Formula, Space group, Case, Theory, Remark, Transition level above valence band (+1/0) [eV]
Al2O3, R-3c, Ti on Al's site, ML-r2SCAN with HSE06 band edges, further charges may be stable, 4.3
antifluorite K₂Te, -, Ba_K center, ML-HSE, further charges may be stable, 2.9
barium neodymium strontium oxide BaNd₂SrO₅, I4/mcm, V_Nd center, ML-HSE, further charges may be stable; 4f levels left out, 0.7
AlVO4, Cmcm, O vacancy, ML-r2SCAN with HSE06 band edges, further charges may be stable, 3.5